Compound; Space group; Functional; States at Fermi level [per eV per atom]
TiGeGa; Pmmm; ML-r2SCAN; 0.45
MgFe2Ag6P12Pt2; No. 129; ML-PBEsol; 0.29
HfAl2Ga4; No. 139; ML-r2SCAN; 0.34
FeCo5Ga2; R-3m; ML-r2SCAN; 0.41